| crystal | symmetry | case | method | remark | result |
|---|---|---|---|---|---|
| Ag2ZnY2S5 | P-1 | interstitial C | an ML model of the study of a defect (r²SCAN, against HSE06's band edges) | further charges may be stable | defect's formation energy in mid-gap, under the growth that favours it 4.15 eV |
| ordered In0.875Al0.125P | F-43m, cubic | Mg substitutional on Al (Mg(Al)), Δμ at the growth limit of lowest defect ΔH_f | ML-r²SCAN+rVV10 with HSE06 band edges | further charges may be stable | formation energy with Fermi level in mid gap 0.13 eV |
| MgSn3Se4 | I-42m, tetragonal | Se antisite on the Sn site (Se(Sn)), Δμ at the growth limit of lowest defect ΔH_f | ML-r²SCAN with HSE06 band edges | further charges may be stable | formation energy with Fermi level in mid gap 1.13 eV |
| SrGe2P2 | P42mc, tetragonal | C substitutional on P (C(P)), Δμ at the growth limit of lowest defect ΔH_f | ML-r²SCAN with HSE06 band edges | further charges may be stable | formation energy with Fermi level in mid gap 2.68 eV |
| MgAl2Se2S2 | R-3m, rhombohedral | F substitutional on Se (F(Se)), Δμ at the growth limit of lowest defect ΔH_f | ML-r²SCAN+rVV10 with HSE06 band edges | further charges may be stable | formation energy with Fermi level in mid gap 1.27 eV |
| CuInSe2 (copper indium selenide) | I-42d, tetragonal | Li interstitial (Li(i)) | an ML model of the study of a defect (r²SCAN, against HSE06's band edges) | further charges may be stable | defect's formation energy in mid-gap, under the growth that favours it 0.53 eV |
| BeP2 | C2/c | Cr on P's site | an ML model of the study of a defect (r²SCAN, against HSE06's band edges) | further charges may be stable | defect's formation energy in mid-gap, under the growth that favours it 3.29 eV |
| BeSiAsP | Cc | O on As's site, in the growth that favours it most | ML-r²SCAN with HSE06 band edges | further charges may be stable | formation energy with Fermi level in mid gap 3.18 eV |